Estimated by a model fitted to DFT

{"compound": "F-43m NdPdBi(110) on F-43m ZnTe(110)", "method": "surrogate r²SCAN+rVV10", "work of separation [J/m²]": 0.9}
{"compound": "ZrC(100) (Fm-3m)/TaSb2(001) (C2/m) junction", "method": "surrogate r²SCAN+rVV10", "work of separation [J/m²]": 2.9}
{"compound": "P-3m1 TiSe2(0001) on R-3c Al2O3(01-12)", "method": "surrogate r²SCAN+rVV10", "remark": "this method failed a lab check: work of separation", "work of separation [J/m²]": 0.4}
{"compound": "Ag2SO4(011) (Fddd)/Ag2SeO4(011) (Fddd) junction", "method": "surrogate r²SCAN+rVV10", "work of separation [J/m²]": 1}
{"compound": "Zr5Al3C(10-10) (P63/mcm)/Pd(100) (Fm-3m) junction", "method": "surrogate r²SCAN+rVV10", "work of separation [J/m²]": 5.1}
{"compound": "Ba3P2O8(0001) (R-3m)/Bi2OS2(001) (P4/nmm) junction", "method": "surrogate r²SCAN+rVV10", "work of separation [J/m²]": 0.3}
{"compound": "P6/mmm Li3N(10-10) on Pnma MoO3(100)", "method": "surrogate r²SCAN+rVV10", "work of separation [J/m²]": 1.5}
{"compound": "Fm-3m CaSe(100) on Pna21 BiInO3(110)", "method": "surrogate r²SCAN+rVV10", "work of separation [J/m²]": 0.7}
{"compound": "P42/mnm TaO2(110) on I4/m Ta4N5(001)", "method": "surrogate r²SCAN+rVV10", "work of separation [J/m²]": 1.6}
{"compound": "YB12(100) (Fm-3m)/YMg(100) (Pm-3m) junction", "method": "surrogate r²SCAN+rVV10", "work of separation [J/m²]": 3.7}
{"compound": "Hf(0001) (P63/mmc)/W2B(101) (I4/mcm) junction", "method": "surrogate r²SCAN+rVV10", "work of separation [J/m²]": 5.4}
{"compound": "ZnGeN2(010) (Pna21)/MgGeN2(010) (Pna21) junction", "method": "surrogate r²SCAN+rVV10", "work of separation [J/m²]": 3.9}